# Values estimated by a neural network for materials that may not exist

[ML-r2SCAN+rVV10 with HSE06 band edges] LiBr (100) [Fm3̄m]/AlGaAs₂ (001) [P4̄m2] [zincblende (100)] interface: ΔEv (LiBr relative to AlGaAs₂) = -2.63 eV
[ML-HSE06] potassium strontium lanthanum fluoride KSrLaF₆ (No. 174): predicted VBM–CBM gap = 9.40 eV
[ML-r2SCAN+rVV10] ZrTl₂Br₅F (No. 107), (110)-oriented surface: ionization potential = 6.92 eV
[ML-HSE06 with spin–orbit coupling] junction between InₓGa₁₋ₓAs (x = 0.6875) and AlₓGa₁₋ₓP (x = 0.375), (001) orientation, at the in-plane lattice constant of In₀.₃₇₅Al₀.₆₂₅Sb (remark: this method failed a lab check): ΔEv (In₀.₆₈₇₅Ga₀.₃₁₂₅As relative to Al₀.₃₇₅Ga₀.₆₂₅P) = 0.09 eV
[ML-HSE06] Ni₃Tl₂O₆ (No. 58), (211)-oriented surface, from the bulk band edges: ionization potential = 6.32 eV
[ML-r2SCAN with hybrid band edges] NbO₁.₈₂P₀.₄₅ on Si (remark: a learned potential made the glass; this method failed a lab check): conduction band offset (Nb₁O₁.₈₂P₀.₄₅ minus Si) = 0.59 eV
[ML-r2SCAN+rVV10 with HSE06 band edges] Y (0001) deposited on AlN (112̄0): n-SBH = 2.31 eV
[ML-r2SCAN] amorphous SiO₂/HfO₂ with a mixed-oxide dipole layer (50% Al, 50% La) (remark: a learned potential made the glass; this method failed a lab check; the HfO2 is largely crystalline): threshold voltage shift = -0.351 V